# Predictions of a model fitted to DFT for real and hypothetical materials (not first-principles results)

crystal; space group; theory; remark; result
film of SnF4(001) [I4/mmm] on W(100) [Im-3m]; -; ML-r²SCAN+rVV10; this method failed a lab check; ideal work of separation 2.0 J m-2
Ga2AlSbSe3; Cm; ML-r²SCAN+rVV10; -; CBM effective mass 0.17 m_0
NdSnMoO4F3; Cm; ML-DFT-HSE06; 4f levels left out; estimated bandgap energy 3.5 eV
amorphous Ta96Zr4 oxide; -; ML-r²SCAN+rVV10; a learned potential made the glass; elastic modulus 93 GPa